Estimated by a model fitted to DFT

Q: What does estimated r2SCAN+rVV10 give for Pm-3m TmMg(110) on P63/mcm Ti5Si3(10-11)?
A: The work of separation is 2.6 J/m².

Q: What does estimated r2SCAN+rVV10 give for orthorhombic Rh2O3(010) with a fcc Cu(110) overlayer (remark: this method failed a lab check: work of separation)?
A: The work of separation is 2.5 J/m².

Q: What does estimated r2SCAN+rVV10 give for orthorhombic BaSiN2(010) with a tetragonal CoPt(001) overlayer (remark: this method failed a lab check: work of separation)?
A: The work of separation is 0.7 J/m².

Task: estimate the estimated r2SCAN+rVV10 result for cubic CoSi2(111) with a body-centered cubic Ra(110) overlayer.
Answer: work of separation 1.8 J/m²

Q: What does estimated r2SCAN+rVV10 give for anti-ThCr2Si2-type Gd2BiO2(103) with a body-centered cubic Ta(111) overlayer?
A: The work of separation is 2.8 J/m².

Task: estimate the estimated r2SCAN+rVV10 result for N-terminated tungsten carbide-type TaN(0001) with a Rh(001) overlayer (remark: this method has passed no lab check, and failed one on pairs that react).
Answer: work of separation 3.7 J/m²

Task: estimate the estimated r2SCAN+rVV10 result for tetragonal TaO2(110) with a cubic NbC(100) overlayer.
Answer: work of separation 0.9 J/m²

Q: What does estimated r2SCAN+rVV10 give for orthorhombic Ru5Si3(110) with a cubic Co2MnSi(110) overlayer?
A: The work of separation is 4.4 J/m².

Task: estimate the estimated r2SCAN+rVV10 result for tetragonal AgLaOS(102) with a cubic CsPbBr3(110) overlayer.
Answer: work of separation 0.4 J/m²

Q: What does estimated r2SCAN+rVV10 give for hexagonal PbI2(0001) with an orthorhombic RuGa2(001) overlayer?
A: The work of separation is 0.6 J/m².

Q: What does estimated r2SCAN+rVV10 give for hexagonal SrIn2P2(0001) with a cubic Rb2SnCl6(111) overlayer?
A: The work of separation is 1 J/m².

Q: What does estimated r2SCAN+rVV10 give for tetragonal WSi2(001) with a C49 HfGe2(001) overlayer?
A: The work of separation is 2.6 J/m².

Task: estimate the estimated r2SCAN+rVV10 result for cubic TaC(100) with a face-centered cubic Pt(111) overlayer.
Answer: work of separation 3.3 J/m²

Q: What does estimated r2SCAN+rVV10 give for P4/mbm V3B2(100) on I4/mcm AgAuF4(101) (remark: this method failed a lab check: work of separation)?
A: The work of separation is 3.9 J/m².

Task: estimate the estimated r2SCAN+rVV10 result for orthorhombic ScAlO3(100) with a body-centered cubic Nb(100) overlayer (remark: this method failed a lab check: work of separation).
Answer: work of separation 2.1 J/m²

Task: estimate the estimated r2SCAN+rVV10 result for PbO(001) with a Ce(111) overlayer (remark: this method failed a lab check: a work of adhesion's change between two substrates).
Answer: work of separation 0.7 J/m²